Estimates, from a fitted model

Each compound, then its ML-estimated thermal expansion coefficient [10⁻⁶/K]
Sn2BS: 11.5
Cs4RbPt2Cl13: 43.2
Si2BSe: 7.0
Ge2O7Pr2: 8.5
Cu3Ho4S9: 9.6
K24Si136: 8.6
Fe23Sc6: 11.9
AgZnP (I-4c2, tetragonal): 16.6
GeMo6P2: 8.0
Co2Ca2S5: 15.3
Sc2Ca3O6: 10.9
Pt0.36Ag0.64: 12.4
Ti0.8V0.2Ni2Sn (Fm-3m, cubic): 13.3
Zn3Sb: 19.2
Fe2P4O13: 8.1
SnZr3O8: 6.2
Al0.986Sn0.05Co0.916Pt0.046: 11.0
CdSrPF: 16.5
W2HoKO8: 10.3
NbEuMn2O6: 8.3
Fe2LiN4: 15.6
Sn3Sc: 17.9
Mn0.29Zn0.71O: 6.2
MnMg2H6: 19.2
CoCs2As2: 26.0
ScCaLiF6: 13.1
Sr13.44Tb0.56Ni8Ge3: 21.5
Zn2Ge: 17.3
TeMo2O8: 13.8
GaLaTe3: 14.5
Al3.6Ga0.4SiC4 (P6_3mc, hexagonal): 7.1
Pm2Se3: 13.3